Surrogate-model predictions

Formula, Symmetry, System, Functional, Remark, Result
cubic Sc2O3, Ia-3, P on Sc's site next to Se on O's site, ML-predicted hybrid DFT (HSE06), -, "association energy (P(Sc)•• + Se(O)•••• -> (P(Sc)-Se(O))••••••, energy released on pairing) -0.34 eV"
zircon-type ZrSiO4, -, Be(Si)–S(O) center, ML-hybrid DFT (HSE06), shallow levels aren't counted, transition level ε(2+/0) measured from the VBM 2.16 eV
β-gallia, C2/m, "migration of the gold interstitial, charge state -1", estimated hybrid DFT (HSE06), -, migration barrier 0.78 eV
zinc-blende ZnS, F-43m, B on Zn's site next to interstitial H, surrogate hybrid DFT (HSE06), -, "association energy (neutral pair from neutral constituents, energy released on pairing) 3.2 eV"